Compound, Symmetry, System, Theory, Remark, Result
silicon ditelluride(001), "P21/c, monoclinic", -, ML-r2SCAN+D4, -, ionization potential (IP) 5.32 eV
Hg2Te2O7(101), "P2, monoclinic", -, ML-DFT-r2SCAN, -, ionization potential (IP) 7.02 eV
Rb2KRuF6, "Fm-3m, cubic", -, ML-r2SCAN+U, without LO-TO splitting, highest optical phonon frequency at Γ 567 cm^-1
SmBr3, Cmcm, -, ML-r2SCAN+rVV10, -, modulus of elasticity in shear 14.8 GPa
Te14.6Ta11.8Hf2.9La2.5O68.2 glass, -, -, ML-DFT-r2SCAN, a learned potential made the glass, static relative permittivity εr 19.7
ScIr2 on Ga2AsP(110), -, -, ML-DFT-r2SCAN, -, interface energy E_int 0.31 J/m²
β-(AlxGa1−x)2O3 (x = 0.25)/β-(AlxGa1−x)2O3 (x = 0.625) on a (010) β-AlIn0.5Ga0.5O3 substrate, -, -, an ML model of a dielectric-dependent hybrid + SOC, this method failed a lab check, valence band offset Ev(β-Al0.5Ga1.5O3) − Ev(β-Al1.25Ga0.75O3) 0.16 eV
Ta7TcPd16Pt8, P63mc, (10-10) surface, ML-DFT-r2SCAN, -, work function φ 4.81 eV
ZnIn2PbP4, "I-42m, tetragonal", -, ML-QSGW, -, predicted bandgap energy 0.89 eV
BaZnSn2Ge2O10, P-1, at 300 K, ML-DFT-r2SCAN, -, lattice thermal conductivity κl in the absence of isotopic disorder 3.7 W/(m·K)
Nb2ZnC, "R3m, rhombohedral", -, ML-DFT-r2SCAN, -, predicted bandgap energy 0.00 eV
amorphous Si97C3 oxynitride with 55% N, -, -, ML-r2SCAN+rVV10, a learned potential made the glass, Young's modulus E 175 GPa
Mn7Se8, P-4m2, (100) surface, ML-r2SCAN+rVV10, -, work function φ 5.59 eV
TiSi2(021) (Cmcm) deposited on InGa3N4(010) (Cm) [wurtzite (11-20)], -, -, ML-r2SCAN+rVV10 with HSE06 band edges, this method failed a lab check, n-type barrier height 0.07 eV
Sr2La2MgTi3O12, "P-3, trigonal", -, ML-DFT-r2SCAN, -, average electron effective mass 1.50 m_0
C28H30MnN4O8, "P-1, triclinic", -, ML-r2SCAN+rVV10, -, predicted bandgap energy 1.38 eV
SrIrF6, "P-1, triclinic", -, ML-DFT-r2SCAN, without LO-TO splitting, highest optical phonon frequency at Γ 622 cm^-1
RbCGeO4(101), "Pnma, orthorhombic", -, ML-DFT-r2SCAN, -, surface formation energy 0.27 J/m²
YHfGe4, Amm2, (015) surface, ML-RPBE, -, Ead of N using RPBE -0.50 eV
Cs5AcY7Tl3S16, "P21, monoclinic", -, ML-r2SCAN+rVV10, -, average electron effective mass 0.84 m_0
Rh(111) on LaInO3(001) (orthorhombic perovskite structure), -, -, ML-r2SCAN+rVV10 with HSE06 band edges, -, n-type barrier height 1.85 eV
Ti3SnO8(010), "Immm, orthorhombic", -, ML-r2SCAN+rVV10, -, ionization potential (IP) 7.87 eV
Mg3(PO4)2, P21/c, (011) surface, ML-DFT-r2SCAN, -, ionization potential (IP) 7.31 eV
"P41212 Ti5Si4(001) on P-421m BaS3(100), fit 2", -, -, ML-r2SCAN+rVV10, this method failed a lab check, work of separation 3.12 J/m²
Mg3Ag4Al, R-3m, (01-15) surface, ML-DFT-r2SCAN, -, work function φ 3.99 eV
film of Bi(01-12) (R-3m) on BeSiN2(010) (Pna21), -, -, ML-r2SCAN+rVV10, this method failed a lab check, work of separation 0.62 J/m²
TlBa3US6, "R-3c, rhombohedral", -, ML-DFT-r2SCAN, -, "κL (avg., isotopically pure, 300 K, r2SCAN-BTE) 1.01 W/(m·K)"
β-Al0.25In0.5Ga1.25O3/β-(AlxGa1−x)2O3 (x = 0.375) on a (010) β-Al0.75Ga1.25O3 substrate, -, -, an ML model of a dielectric-dependent hybrid + SOC, this method failed a lab check, valence band offset Ev(β-Al0.25In0.5Ga1.25O3) − Ev(β-Al0.75Ga1.25O3) 0.19 eV
Fe(110) on MgO(110) (rock salt structure), -, -, ML-r2SCAN+rVV10, this method failed a lab check, work of separation 2.28 J/m²
amorphous Ca37Ta36Sc27 oxide, -, -, ML-r2SCAN+rVV10, a learned potential made the glass, ΔEf -3.36 eV/atom
amorphous Se16Al44S40, -, -, ML-r2SCAN+rVV10, a learned potential made the glass, ΔEf -0.99 eV/atom
Ba2IrGa(0001), "R3m, rhombohedral", -, ML-DFT-r2SCAN, -, surface formation energy 0.20 J/m²